ML estimates (not calculations).

* Dy(SeO3)Cl (Pnma): ML-r2SCAN + SOC spin-splitting parameter α of the valence band 0.0000 eV Å
* NiCo2Zn3 (C2/m): ML-r2SCAN lowest plasmon frequency 14.0 eV
* Hf6Sc (R-3): ML-r2SCAN plasma frequency along the direction where it is lowest 2.71 eV
* interface of InGaP (In fraction 0.375) with GaAsP (P fraction 0.625) on a (001) Al0.1875Ga0.8125P substrate: ML-HSE06 + SOC predicted E_g(GaAs0.375P0.625) 1.93 eV
* Ta2Nb4SbS7 (Pm): ML-r2SCAN atomic volume 18.9 Å³ per atom
* Co9Sn4Ge7 (R-3m): ML-r2SCAN v_F,rms 3.42 ×10⁵ m/s
* BaY3Ag2As4 (C2/m): ML-r2SCAN DOS at E_F 0.265 per eV per atom
* Y4PTe2Ca (P2/m): ML-r2SCAN+rVV10 elastic constant C12 32 GPa
* Cs3Cd2F7 (I4/mmm): ML-r2SCAN mass per unit volume 5.28 g/cm^3
* Ca3ScPt2 (Cmmm): ML-r2SCAN real part of the relative permittivity at 633 nm -7.7
* WNi4Ru (Cmcm): ML-r2SCAN transport spin polarisation 3 %
* MgSb2Se4 (R-3m): ML-r2SCAN+rVV10 and r2SCAN polaron-renormalised hole mass 0.59 mₑ
* Sr3P2 (Pnma): ML-r2SCAN+rVV10 shifted to the HSE06 gap birefringence at 589 nm 0.137
* P4/mmm NbIr(100) on Fd-3m ZnCr2O4(100): ML-r2SCAN+rVV10 with HSE06 band edges (remark: this method failed a lab check) hole Schottky barrier 2.31 eV
* Na3LiMg16Sb8As4 (P3121): ML-r2SCAN+rVV10 shifted to the HSE06 gap refractive index in the long-wavelength limit 3.07
* interface of GaAsP (P fraction 0.75) with InAlP (In fraction 0.125) on a (001) Al0.4375Ga0.5625P substrate: ML-HSE06 + SOC predicted E_g(In0.125Al0.875P) 2.12 eV
* La3Ti2Si2Ru (P4/mbm): ML-r2SCAN magnitude of the spin polarisation of the Fermi-level density of states 2.1 %
* amorphous indium magnesium oxide (In0.63Mg0.37O1.315): ML-r2SCAN with HSE06's shift (remark: a learned potential made the glass; this method failed a lab check) refractive index at 633 nm 2.015
* Sr3AsP (P21/c): ML-r2SCAN maximum polar-mode LO frequency ω_LO 263 1/cm
* InSe (P63/mmc), oxygen atom occupying a selenium lattice site, at the allowed chemical potentials that minimize its formation energy: ML-r2SCAN+rVV10 with HSE06 band edges (remark: further charges may be stable) defect formation energy at the valence band maximum (q = -1) 2.64 eV
* Ti3AlS2N2 (R-3m): ML-r2SCAN reflectivity at the dip wavelength 37.3 %
* Rb4YBi(IO3)10 (C2): ML-r2SCAN normal-incidence reflectance below the band gap 0.093
* ScTaSnO5 (R3m): ML-HSE06 predicted minimum direct band gap 3.53 eV
* Sr7S10 (R32): ML-r2SCAN electron-polaron mass m_pol 2.80 mₑ